Machine-learning estimates, not calculations

According to ML-predicted r2SCAN+rVV10, SiO2(001) (I-42d) grown on hexagonal CdBr2(0001) has a work of separation (WoS) of 0.48 J m-2. According to ML-predicted r2SCAN+rVV10, cubic LuMg(110) grown on cubic MnS(100) (remark: this method failed a lab check: work of separation) has a work of separation (WoS) of 1.56 J m-2. According to ML-predicted r2SCAN+rVV10, Im-3m Ta(110) on P63/mmc Ti(10-10) has a work of separation (WoS) of 4.47 J m-2. At the ML-predicted r2SCAN+rVV10 level, orthorhombic YSi(001) grown on trigonal SrSb2O6(10-12) (remark: this method failed a lab check: work of separation) shows a work of separation (WoS) of 2.38 J m-2. At the ML-predicted r2SCAN+rVV10 level, P4/mmm TaRu(110) on P-6m2 WC(10-11) shows a work of separation (WoS) of 5.4 J m-2. At the ML-predicted r2SCAN+rVV10 level, hexagonal LiPd(0001) grown on cubic GaSb(110) (remark: this method failed a lab check: work of separation) shows a work of separation (WoS) of 1.67 J m-2. At the ML-predicted r2SCAN+rVV10 level, a Sr(111) coating on Zr-terminated Zr2SnC(0001) (remark: this method has passed no lab check, and failed one on pairs that react) shows an interfacial cleavage energy of 1.64 J m-2. At the ML-predicted r2SCAN+rVV10 level, Fm-3m YSb(100) on P-3m1 SrMg2As2(0001) (remark: this method failed a lab check: work of separation) shows a work of separation (WoS) of 0.72 J m-2. At the ML-predicted r2SCAN+rVV10 level, cubic BaTe(100) grown on tetragonal Bi2MgO6(100) shows a work of separation (WoS) of 1.6 J m-2. At the ML-predicted r2SCAN+rVV10 level, Fm-3m K2SiF6(110) on P31c Si3N4(10-10) shows a work of separation (WoS) of 1.15 J m-2. At the ML-predicted r2SCAN+rVV10 level, tetragonal Hf3Ge(100) grown on hexagonal Os(10-10) shows a work of separation (WoS) of 5.15 J m-2. According to ML-predicted r2SCAN+rVV10, orthorhombic Ru2Si(010) grown on tetragonal NiSi3P4(102) (remark: this method failed a lab check: work of separation) has a work of separation (WoS) of 2.99 J m-2. At the ML-predicted r2SCAN+rVV10 level, a Zn(0001) coating on B2O3(01−11) (remark: this method failed a lab check: a work of adhesion's change between two substrates) shows an interfacial cleavage energy of 0.25 J m-2. According to ML-predicted r2SCAN+rVV10, hexagonal YCu5(0001) grown on hexagonal Os(0001) has a work of separation (WoS) of 4.36 J m-2. According to ML-predicted r2SCAN+rVV10, tetragonal MgSb2O6(001) grown on trigonal SrMg2Bi2(10-11) has a work of separation (WoS) of 1.97 J m-2. At the ML-predicted r2SCAN+rVV10 level, tetragonal InGaSb2(112) [zincblende (110)] grown on cubic SnF3(100) shows a work of separation (WoS) of 0.44 J m-2. At the ML-predicted r2SCAN+rVV10 level, tetragonal TaNi2(110) grown on hexagonal Hf5Si3(0001) shows a work of separation (WoS) of 4.43 J m-2. At the ML-predicted r2SCAN+rVV10 level, cubic LaRh2(100) grown on rhombohedral Ni3Se2(11-20) shows a work of separation (WoS) of 2.88 J m-2. At the ML-predicted r2SCAN+rVV10 level, hexagonal Ru(0001) grown on monoclinic MoTe2(001) shows a work of separation (WoS) of 1.84 J m-2. According to ML-predicted r2SCAN+rVV10, monoclinic TaSe3(10-1) grown on cubic TiRu(100) has a work of separation (WoS) of 2.85 J m-2. According to ML-predicted r2SCAN+rVV10, cubic YNiSb(110) grown on cubic ThNiSn(110) has a work of separation (WoS) of 3.2 J m-2. At the ML-predicted r2SCAN+rVV10 level, cubic GdSb(100) grown on tetragonal BaTiO3(100) (remark: this method failed a lab check: work of separation) shows a work of separation (WoS) of 1.66 J m-2. At the ML-predicted r2SCAN+rVV10 level, hexagonal WN(10-12) grown on cubic ZrIr3(100) shows a work of separation (WoS) of 6.26 J m-2. At the ML-predicted r2SCAN+rVV10 level, rhombohedral BaGeF6(01-12) grown on cubic YN(100) shows a work of separation (WoS) of 0.71 J m-2. At the ML-predicted r2SCAN+rVV10 level, hexagonal SrPd5(11-21) grown on hexagonal Zr2InN(0001) shows a work of separation (WoS) of 4.14 J m-2. According to ML-predicted r2SCAN+rVV10, Ti(0001) on CaF2(110) (fluorite structure) (remark: this method failed a lab check: a work of adhesion's change between two substrates) has an interfacial cleavage energy of 0.97 J m-2. According to ML-predicted r2SCAN+rVV10, a Pb(111) coating on MoB2(01−12) (remark: this method has passed no lab check, and failed one on pairs that react) has an interfacial cleavage energy of 1.98 J m-2. At the ML-predicted r2SCAN+rVV10 level, P63/mmc Ho(0001) on Fm-3m Rb2TeCl6(111) (remark: this method failed a lab check: work of separation) shows a work of separation (WoS) of 1.9 J m-2. According to ML-predicted r2SCAN+rVV10, cubic Ge(110) grown on trigonal BaMg2Bi2(10-11) has a work of separation (WoS) of 0.84 J m-2. According to ML-predicted r2SCAN+rVV10, orthorhombic NiGe(001) grown on cubic ZnS(110) (remark: this method failed a lab check: work of separation) has a work of separation (WoS) of 0.75 J m-2. According to ML-predicted r2SCAN+rVV10, cubic Ta(100) grown on tetragonal MoO2(100) has a work of separation (WoS) of 3.24 J m-2. According to ML-predicted r2SCAN+rVV10, Fdd2 Ba3P4(010) on P63mc CdBr2(0001) [4H polytype] has a work of separation (WoS) of 0.36 J m-2.